Learned estimates of DFT results:

monoclinic GeS₁₂SnTi₂ in Pc, monoclinic by ML-r2SCAN+rVV10 → estimated gap slope with log volume 0.83 eV
rhombohedral CaK₄P₂ in R3̄m, rhombohedral by ML-r2SCAN+rVV10 → estimated gap slope with log volume -2.99 eV
monoclinic C₁₂H₈N₂O₄S in C2/c, monoclinic by ML-r2SCAN+rVV10 → estimated gap slope with log volume 1.23 eV
monoclinic AlCrO₈Te₂ in P2/c, monoclinic by ML-r2SCAN+U → estimated gap slope with log volume -0.44 eV
monoclinic CsMn₂O₁₄RuSn₄ in P2₁/c, monoclinic by ML-r2SCAN+U → estimated gap slope with log volume 0.25 eV
monoclinic CuPbS₃Y in P2₁/m, monoclinic by ML-r2SCAN → estimated gap slope with log volume -0.38 eV
orthorhombic Ba₂F₆Ni in Cmce, orthorhombic by ML-r2SCAN → estimated gap slope with log volume 0.22 eV
Ba2MoN3 in P-1 by ML-r2SCAN → estimated gap slope with log volume 0.83 eV
monoclinic CeInO₈P₂ in P2₁/c, monoclinic by ML-r2SCAN → estimated gap slope with log volume -0.08 eV
monoclinic AsSbSe in Cm, monoclinic by ML-r2SCAN+rVV10 → estimated gap slope with log volume 2.73 eV
Mn6InP10O33 in P21/m by ML-r2SCAN+U → estimated gap slope with log volume 2.22 eV
orthorhombic As₂K₂Se₆Sn in Fddd, orthorhombic by ML-r2SCAN+rVV10 → estimated gap slope with log volume 0.19 eV
YBe3P3 in R-3 by ML-r2SCAN → estimated gap slope with log volume 1.85 eV
Al2SbP in I-42d by ML-r2SCAN → estimated gap slope with log volume 2.14 eV
triclinic GdO₂₀Ti₁₁ in P1̄, triclinic by ML-r2SCAN+U → estimated gap slope with log volume 2.32 eV
orthorhombic F₇MnTlZr in Cmcm, orthorhombic by ML-r2SCAN+U → estimated gap slope with log volume 3.15 eV